crystal	space group	method	remark	result
Fm-3m Al(110) on P21/c SrNb2O6(101)	-	ML-r2SCAN+rVV10 with HSE06 band edges	this method failed a lab check	electron Schottky barrier 0.20 eV
amorphous Al2O3–Y2O3 (90 mol% Al2O3, 10 mol% Y2O3)	-	ML-r2SCAN+rVV10	a learned potential made the glass	Young's modulus 150 GPa
CuZn(110) in contact with NbB(111)	-	ML-r2SCAN+rVV10	this method failed a lab check	work of separation 3.35 J m⁻²
BiSnTaZrCe	P-42m	ML-HSE06	-	estimated electronic band gap 0.00 eV
fcc Au(110)/wurtz-stannite Cu2ZnSiS4(110) interface	-	ML-r2SCAN+rVV10 with HSE06 band edges	this method failed a lab check	electron Schottky barrier 1.72 eV
OsCr2C(10-10) slab	P63/mmc	an ML model of the study of adsorption in HSE06 (starting from r2SCAN's structures)	-	DFT-HSE06 adsorption energy of atomic hydrogen -0.93 eV
In0.25Al0.625Ga0.125As0.25P0.75/In0.5625Al0.4375P heterojunction on GaAs(110)	-	ML-HSE06 with spin–orbit coupling	this method failed a lab check	valence-band offset (In0.25Al0.625Ga0.125As0.25P0.75 minus In0.5625Al0.4375P) 0.02 eV
Ba20Sb11IrO48	Pm	ML-HSE06	-	estimated electronic band gap 2.04 eV